Surrogate-model predictions

- AgMg(110) on a HfN(110) (rock salt type) substrate: ML-predicted r2SCAN+rVV10 (remark: this method has passed no lab check, and failed one on pairs that react) work of separation 2.6 J/m²
- HfSe3(001) (P21/m) covered by CeO2(110) (Fm-3m): ML-predicted r2SCAN+rVV10 work of separation 0.5 J/m²
- Cu3Au(111) (Pm-3m) covered by ErMg(100) (Pm-3m): ML-predicted r2SCAN+rVV10 work of separation 2.9 J/m²
- Ag3PSe4(010) (Pmn21) covered by CdAs2(100) (I4122): ML-predicted r2SCAN+rVV10 work of separation 0.6 J/m²
- SiO2(001) (P41212) covered by CaMoO4(001) (I41/a): ML-predicted r2SCAN+rVV10 work of separation 2.1 J/m²
- CaZrO3(100) (Pnma) covered by Pd2B(010) (Pnnm): ML-predicted r2SCAN+rVV10 (remark: this method failed a lab check: work of separation) work of separation 1.3 J/m²
- Fd-3m Si(110) on Fdd2 Au2O3(010): ML-predicted r2SCAN+rVV10 work of separation 4.4 J/m²
- Hf(10-10) (P63/mmc) covered by Re(0001) (P63/mmc): ML-predicted r2SCAN+rVV10 work of separation 4.7 J/m²
- ZrNi3(0001) (P63/mmc) covered by Nb2AlC(0001) (P63/mmc): ML-predicted r2SCAN+rVV10 work of separation 4.9 J/m²
- Ce(001) on ZrSi2(001) (C49 structure): ML-predicted r2SCAN+rVV10 (remark: this method has passed no lab check, and failed one on pairs that react) work of separation 2.7 J/m²
- Pt2Si3(10-10) (P63/mmc) covered by NbGa3(001) (I4/mmm): ML-predicted r2SCAN+rVV10 work of separation 2.4 J/m²
- ZnGa2Se4(100) (I-4) covered by FePt(100) (P4/mmm): ML-predicted r2SCAN+rVV10 (remark: this method failed a lab check: work of separation) work of separation 1.4 J/m²
- Pm-3m TmIn3(100) on Pnma MgB4(101): ML-predicted r2SCAN+rVV10 (remark: this method failed a lab check: work of separation) work of separation 2.3 J/m²
- Pmmn Ag3Sn(001) on Pm-3m ThTe(100): ML-predicted r2SCAN+rVV10 work of separation 2.6 J/m²
- CaNb2O4(100) (Pbcm) covered by Ba2In2O5(100) (Ima2): ML-predicted r2SCAN+rVV10 work of separation 3.1 J/m²
- Sr(001) on a B-ended MgB2(0001) (aluminium diboride type) substrate: ML-predicted r2SCAN+rVV10 (remark: this method has passed no lab check, and failed one on pairs that react) work of separation 2.7 J/m²
- NbN(100) (Fm-3m) covered by CuTe(001) (Pmmn): ML-predicted r2SCAN+rVV10 work of separation 1.1 J/m²
- TiGa3(001) (I4/mmm) covered by Ni3Sn4(100) (C2/m): ML-predicted r2SCAN+rVV10 work of separation 2.8 J/m²
- Cu2SiS3(010) (Cc) covered by Co(0001) (P63/mmc): ML-predicted r2SCAN+rVV10 (remark: this method failed a lab check: work of separation) work of separation 2 J/m²
- C2/m MgV2O6(001) on Fm-3m CeO2(110): ML-predicted r2SCAN+rVV10 work of separation 0.7 J/m²
- Li2S(110) (Fm-3m) covered by Mg(10-11) (P63/mmc): ML-predicted r2SCAN+rVV10 (remark: this method failed a lab check: work of separation) work of separation 0.6 J/m²
- Al(111) (Fm-3m) covered by TiAlN2(001) (P4/mmm) [rock salt (100)]: ML-predicted r2SCAN+rVV10 work of separation 1.8 J/m²
- P4/nmm PrOI(001) on Pm-3m SrTiO3(100): ML-predicted r2SCAN+rVV10 work of separation 0.3 J/m²
- NaBiO3(0001) (R-3) covered by ZnF2(101) (P42/mnm): ML-predicted r2SCAN+rVV10 work of separation 0.4 J/m²